ML estimates for real and hypothetical materials (not calculations)

With ML-r²SCAN, we obtain for a (001)-oriented surface of InRh3O6 (Cmcm) a γ_surf of 1.0 J m-2. Calculations on a (10-12)-oriented surface of BaIn (P6_3/mmc) with ML-r2SCAN+rVV10 yield a γ_surf of 0.6 J m-2.